Estimates, from a fitted model

# ML-estimated modulus of elasticity [GPa]; ML-estimated highest Γ-point phonon frequency [cm⁻¹]
Cr0.2In2W0.8, 121 221
Co2Si4Mo, 258 435
BaNiSb (P63/mmc), 63 208
NbVSi, 299 460
Hf0.1Ir0.94Zr0.9, 183 220
CdCu2.55Na0.45Ti4O12, 247 746
Ni3Pb5, 66 177
GaBMo, 325 637
Sr14Al4Ag2O7, 58 367
KCuH, 31.6 1111
Mn5Te4I2O12, 57 694
RuZn13, 119 239
NbC0.1928Ge0.7712, 246 530
Ni0.2Cu0.8, 153 265
Zr2Ga3Si4, 189 384
Cu2Ga0.04Ge0.96Se3, 56 283
Ca0.3Eu0.7, 19.3 120
Hf2.54Ni2Sn0.46, 178 239
Cu1.79Pd0.21, 137 251
GaAu5, 60 152
Mo6Ga24.8Al6.2 (P-1), 167 341
Ce2Co2O7, 200 658
Ti0.54Ta0.38Hf0.032V0.048C, 494 737
Ni3Rh (Pnma), 220 269
Hf0.37Nb0.63B2, 541 827
Ti2SiN, 298 590
Ti3Si0.3Ge0.7C2, 317 680
Ti0.1W0.9C, 590 740
NiBiRh, 114 225
Ni4GeB, 185 564
SrCo2In9, 79 211
Ti0.57W0.43C, 518 723